Neural-network predictions for known or invented materials (not first-principles results):

Pm-3m NiAl(111) on I4/mmm Ba2SnO4(001) | ML-r2SCAN+rVV10 with HSE06 band edges (remark: this method failed a lab check) | n-type Schottky barrier: 0.54 eV
Ba4Zn9Cd3S16 [C2/m], (11-3) surface | ML-r2SCAN+rVV10 | ionization potential (IP): 5.38 eV
RuAu2(103) slab [Immm, no. 71] | ML-r2SCAN | work function φ: 5.07 eV
Ba2Pa2O7 [Fd-3m] | ML-r2SCAN | electronic dielectric constant: 4.14
In0.375Al0.625As/In0.625Al0.375As on InAs0.5P0.5(001) | ML-HSE06 + spin-orbit coupling (remark: this method failed a lab check) | band offset CBM(second layer) − CBM(first layer): -0.32 eV
HfTi3C3 [Pm-3m, no. 221] | ML-r2SCAN | predicted E_gap: 0.00 eV
ML MoSe2 supported on Pd (100) | ML-r2SCAN+rVV10 with HSE06 band edges (remark: this method failed a lab check) | n-type Schottky barrier: 0.99 eV
ordered Mg0.2Cd0.8(100) slab [Imma, no. 74] | ML-r2SCAN | work function φ: 4.00 eV
Cu3NiS(PS4)2 [P21/c, no. 14], neutral Ni-site vacancy, Ni-rich limit | ML-r2SCAN+U | formation energy: 1.91 eV
Y8SnGe5 [P42/mnm] | ML-r2SCAN | G-modulus: 44.1 GPa
Y2Ni4In3 [Cmce, no. 64] | ML-r2SCAN | predicted E_gap: 0.00 eV
CaTiF6 [R-3m, no. 166], F-site vacancy | ML-r2SCAN with HSE06 band edges (remark: further charges may be stable) | (+/0) defect level above the top of the valence band: 5.34 eV
CsIr4Ga2Al2 [P4/nmm] | ML-r2SCAN+rVV10 | bare plasma frequency ωpl: 3.49 eV
melt-quenched amorphous Ni69B26P5 | ML-r2SCAN (remark: a learned potential made the glass; the modulus is about 15% above a fully relaxed glass's) | Young's modulus: 144 GPa
HfZr5Al4Co3Mo [C2, no. 5] | ML-r2SCAN | bulk modulus B0: 134 GPa
Ba2N2S [P21/c, no. 14] | ML-r2SCAN+rVV10 | lattice contribution to the thermal conductivity at 300 K (directional average, single isotope per element, r2SCAN + BTE): 1.87 W/m-K
monoclinic AlNbO4 (001) on cubic MgSe (100) | ML-r2SCAN+rVV10 with HSE06 band edges | band offset VBM(film) − VBM(substrate): -3.34 eV
glassy 47.1Al2O3·52.9SnO2 | ML-r2SCAN with HSE06's shift (remark: a learned potential made the glass; this method failed a lab check) | predicted optical band gap Eg from the Tauc plot: 3.49 eV
glassy 86SiO2·14CaO | ML-r2SCAN with HSE06's shift (remark: a learned potential made the glass; this method failed a lab check) | predicted optical band gap Eg from the Tauc plot: 7.01 eV
Y12Ni5Ca [R-3, no. 148] | ML-r2SCAN | bare plasma frequency ωpl: 1.47 eV
ZrMo2 on AlGaN2 (10-10) | ML-r2SCAN with HSE06 band edges (remark: this method failed a lab check) | n-type Schottky barrier: 1.65 eV
Ge7H4OCl2 [P21, no. 4] | ML-r2SCAN+rVV10 | G-modulus: 10.3 GPa
Li4HgSi2Te7(110) slab [Pna21, no. 33] | ML-r2SCAN | E_surf: 0.24 J/m2
film of amorphous Hf0.6Am0.4O1.8 on GaN | ML-r2SCAN with hybrid band edges (remark: a learned potential made the glass; this method failed a lab check) | conduction-band offset ΔEc (insulator relative to the semiconductor): 1.62 eV
interface of GaAs with ZnS0.5Se0.3125Te0.1875 on a (001) AlAs0.3125P0.6875 substrate | ML-HSE06 + spin-orbit coupling (remark: this method failed a lab check) | band offset VBM(first layer) − VBM(second layer): 0.82 eV
HfNbFeO6 [P-31c] | ML-r2SCAN | effective mass of a hole (m*h): 2.85 m0
amorphous As10Si9Te68Se13 | ML-r2SCAN+D3 (remark: a learned potential made the glass) | predicted electronic band gap ignoring tail states: 1.07 eV
glassy B0.66Si0.34O1.278N0.262 | ML-r2SCAN with HSE06's shift (remark: a learned potential made the glass; this method failed a lab check) | predicted optical band gap Eg from the Tauc plot: 5.72 eV
Mg2MnIr5B2 [Pmn21] | ML-r2SCAN | bulk modulus B0: 220 GPa
interface of In0.75Al0.25As0.75Sb0.25 with In0.4375Al0.1875Ga0.375As0.6875Sb0.3125 on a (001) InP substrate | ML-HSE06 + spin-orbit coupling (remark: this method failed a lab check) | band offset CBM(second layer) − CBM(first layer): 0.10 eV
Mo3Ru on amorphous Al2O3, with 4.5 O/nm² at the interface | ML-r2SCAN (remark: a learned potential made the glass; this method failed a lab check) | effective metal work function: 4.62 eV
ML PtSe2 supported on Cr (100) | ML-r2SCAN+rVV10 with HSE06 band edges (remark: this method failed a lab check) | n-type Schottky barrier: 1.59 eV